Estimates, from a fitted model

Columns: ML-estimated forbidden gap [eV]; ML-estimated dielectric constant; ML-estimated Debye θ [kelvin]; ML-estimated modulus of compression [gigapascals]
Sr2Zn2B4O10: 4.8 8.1 398 67
Na1.6Li0.4Y2Ti3O10: 3.5 69 585 140
Ba3TlP2Cl3: 1.6 12.8 188 32
K2Hg(SiSe3)2: 2.3 10.4 163 21
Sr0.9Ca0.1NiSO: 1.2 14.7 304 62
Cs2LaSe3: 2.7 9.7 148 22
AuSe0.2S0.8Br: 1.6 8.8 122 20
scandium iodide: 2.8 7.4 134 14
Sm1.96Ga0.04Ir2O7: 0.19 15.7 397 200
Br20FePt3Rb6: 1.4 6.9 122 15
DyRuO3: 0.70 15.2 415 190
Rb2PtI5.52Br0.48O18: 2.5 9.6 208 28
CdAl4As4S: 2.2 10.2 330 71
KTa0.93Nb0.07O3: 3.4 524 494 180
BaFe1.79Se2.85S0.15: 0.23 16.5 198 33
TaAg3Te4: 1.7 7.7 131 20
CsSmAs4O12: 4.5 8.5 334 52
Sr3Ge2Se3S2: 1.9 14.6 241 40
CuGa0.97In0.03Se2: 1.6 10.6 262 66
tetragonal PrTaSe4 (No. 142): 0.9 21.1 206 63
HoAs0.7Te0.3Se: 0.9 21.4 256 73
Ga2AgAuS4: 2.3 9.6 236 71
K2ZrSO6: 5.0 16.7 509 90
Zr0.3Ti0.7Se3: 0.67 16.5 232 43
CsS0.1Te0.9: 1.6 7.8 119 14
CaCr0.1Fe0.9As2O7: 2.9 9.4 410 77
Cu(BiTe2)2: 0.14 71 148 34
Al0.02In1.98Fe3S2: 0.52 27.7 269 66
Nd1.2Bi2.8ClI3O4: 2.1 26.8 174 41
BaZrS2.1Se0.9: 1.6 59 259 67
TlSnI3: 1.9 27.1 110 17
WO2.46F0.54: 3.4 47.3 329 120